Predictions of a model fitted to DFT (not first-principles results)

formula; symmetry; functional; bulk modulus K [GPa]
Cu9Zn2Al; P4/mmm; ML-r2SCAN meta-GGA; 150
tetragonal LaVSi; P4/nmm; ML-r²SCAN+D4; 58
orthorhombic Ba12Al6CoIr3; Cmmm; ML-r²SCAN+rVV10; 22.0
monoclinic SiHOF; Pm; ML-r²SCAN+rVV10; 16.2
tetragonal Tm3Nb2TlV2O16; P-4m2; ML-r2SCAN meta-GGA; 161
monoclinic Y6Au5Sn; P21/c; ML-r2SCAN meta-GGA; 85
Y4InCuRuRh3; C2; ML-r2SCAN meta-GGA; 112
tetragonal PaCl4F; I4/m; ML-r²SCAN+rVV10; 17.4
orthorhombic Ta5Be9Ru2Rh16; Pmm2; ML-r2SCAN meta-GGA; 249
trigonal Pt3Sb4Te2; P31m; ML-r²SCAN+rVV10; 62
hexagonal Cs3Cr2F9; P63/mmc; ML-r²SCAN+U+rVV10; 29.7
Zn3Ga16CoN16O4; C2/m; ML-r2SCAN meta-GGA; 183